Output of a DFT surrogate for known or invented materials (not first-principles results).

When F on O's site in Lu2Sn4O7 (I-4m2) (in the growth that favours it most) is calculated with ML-r2SCAN with HSE06 band edges (remark: further charges may be stable), the formation energy ΔE$_{f}$ with the Fermi level at the center of the bandgap is 0.44 eV.
We ran ML-r2SCAN with hybrid band edges on Ge with an amorphous Al$_{0.5}$Ti$_{0.5}$O$_{1.5}$N$_{0.17}$ overlayer (remark: a learned potential made the glass; this method failed a lab check) and found that its conduction band discontinuity (Al$_{0.5}$Ti$_{0.5}$O$_{1.5}$N$_{0.17}$ minus Ge) is 1.41 eV.
When Sr7Zr2Bi2O15 (R3) is calculated with ML-r2SCAN+D4, the formation energy is -2.83 eV/atom.
We ran ML-HSE06 + spin-orbit coupling on the junction between In$_{0.3125}$Al$_{0.6875}$As$_{0.8125}$P$_{0.1875}$ and InGaAs (In fraction 0.125) on GaAs(110) (remark: this method failed a lab check) and found that its ΔE$_{c}$ (In$_{0.125}$Ga$_{0.875}$As relative to In$_{0.3125}$Al$_{0.6875}$As$_{0.8125}$P$_{0.1875}$) is -0.20 eV.
When silicon-arsenic-antimony-selenium glass (5 at.% Si, 27 at.% As, 29 at.% Sb and 39 at.% Se) is calculated with ML-r2SCAN+rVV10 (remark: a learned potential made the glass), the material density is 4.96 g/cm3.
We ran ML-r2SCAN+rVV10 on Pm$\bar{3}$m ScPd$_{3}$(111) on a Pnma GeS(100) substrate, lattice match 2 (remark: this method failed a lab check) and found that its work of separation is 1.48 J/m².
When Ca$_{2}$Sc$_{3}$Sn$_{3}$Au$_{2}$ (I4mm) is calculated with ML-PBEsol + spin-orbit coupling, the resistivity ρ at 300 K is 73 μΩ·cm.
We ran ML-DFT (r2SCAN) on the Fe–Rh exchange defect in FeRhF$_{6}$ (P$\bar{1}$) (charge: 0) and found that its antisite pair formation energy (nearby sites) is 1.09 eV.
When the (210) surface plane of La$_{2}$Rh$_{2}$Ag (P4/mbm) is calculated with ML-DFT (r2SCAN), the electron work function is 3.04 eV.
We ran ML-DFT (r2SCAN) on Ca2Fe2C3 (C2/m) and found that its Drude plasma frequency is 2.06 eV.
We ran ML-hybrid DFT (HSE06) on Ac$_{3}$MoRu$_{2}$Rh$_{3}$O$_{18}$ (P312) and found that its estimated E$_{gap}$ is 0.81 eV.
We ran ML-DFT (r2SCAN) on the V$_{\mathrm{B}}^{×}$ defect in Ti$_{5}$CdB$_{8}$ (P$\bar{6}$m2) (B-rich conditions) and found that its E$_{f}$ is 2.62 eV.
When P6$_{3}$/mmc La(0001) on a P4/nmm LaCuOS(001) substrate is calculated with ML-r2SCAN+rVV10 with HSE06 band edges (remark: this method failed a lab check), the n-type Schottky barrier height is 1.16 eV.
We ran ML-DFT (r2SCAN) on the (001) surface of NaPb2BrO6 (P21/c) (from the bulk band edges) and found that its ionization energy is 5.69 eV.
When Na5Ag5Hg5Te4Se6 (C2/m) is calculated with ML-r2SCAN+rVV10, the effective hole mass is 0.54 mₑ.
When amorphous Sb oxynitride with 20% N is calculated with ML-DFT (r2SCAN) (remark: a learned potential made the glass), the form. energy is -1.39 eV/atom.